Machine-learning estimates, not calculations

{"formula": "Rh(111) deposited on spinel-structured ZnGa2O4(001)", "xc": "ML-estimated r²SCAN+rVV10", "remark": "this method failed a lab check: a work of adhesion's change between two substrates", "ideal work of separation [J/m2]": 1.4}
{"formula": "Zr2N2S(0001) covered by TmIn3(110)", "xc": "ML-estimated r²SCAN+rVV10", "remark": "this method failed a lab check: work of separation", "ideal work of separation [J/m2]": 1.4}
{"formula": "CuGaO2(11-20) covered by NiAl(110)", "xc": "ML-estimated r²SCAN+rVV10", "remark": "this method failed a lab check: work of separation", "ideal work of separation [J/m2]": 1.9}
{"formula": "BeF2(10-11) covered by PbTe(110)", "xc": "ML-estimated r²SCAN+rVV10", "ideal work of separation [J/m2]": 0.6}
{"formula": "PtTe(0001) covered by ZrRu(111)", "xc": "ML-estimated r²SCAN+rVV10", "ideal work of separation [J/m2]": 2.4}
{"formula": "AcOCl(001) covered by HgIn(01-12)", "xc": "ML-estimated r²SCAN+rVV10", "remark": "this method failed a lab check: work of separation", "ideal work of separation [J/m2]": 0.3}
{"formula": "TiO2(100) (P42/mnm) covered by K2O(111)", "xc": "ML-estimated r²SCAN+rVV10", "ideal work of separation [J/m2]": 0.5}
{"formula": "NbRu(111) covered by YbPd(111)", "xc": "ML-estimated r²SCAN+rVV10", "ideal work of separation [J/m2]": 3.3}
{"formula": "SrWO4(001) covered by ThSe(100)", "xc": "ML-estimated r²SCAN+rVV10", "remark": "this method failed a lab check: work of separation", "ideal work of separation [J/m2]": 0.8}
{"formula": "Sn(100) deposited on rutile-structured ZnF2(110)", "xc": "ML-estimated r²SCAN+rVV10", "remark": "this method failed a lab check: a work of adhesion's change between two substrates", "ideal work of separation [J/m2]": 0.4}
{"formula": "Si(100) covered by TaN(10-10) (P-6m2)", "xc": "ML-estimated r²SCAN+rVV10", "remark": "this method failed a lab check: work of separation", "ideal work of separation [J/m2]": 1.7}
{"formula": "NdBO3(011) covered by Re(0001)", "xc": "ML-estimated r²SCAN+rVV10", "remark": "this method failed a lab check: work of separation", "ideal work of separation [J/m2]": 1.1}
{"formula": "Pb(001) deposited on Zr-terminated aluminium diboride-structured ZrB2(0001)", "xc": "ML-estimated r²SCAN+rVV10", "remark": "this method has passed no lab check, and failed one on pairs that react", "ideal work of separation [J/m2]": 2.5}
{"formula": "YSF(0001) covered by Ru(0001)", "xc": "ML-estimated r²SCAN+rVV10", "remark": "this method failed a lab check: work of separation", "ideal work of separation [J/m2]": 0.7}
{"formula": "C2/m NiPS3(001) on Pnna BiTaO4(010)", "xc": "ML-estimated r²SCAN+rVV10", "ideal work of separation [J/m2]": 0.3}
{"formula": "Ca4As2O(101) covered by Hf2Ge(112)", "xc": "ML-estimated r²SCAN+rVV10", "remark": "this method failed a lab check: work of separation", "ideal work of separation [J/m2]": 1.6}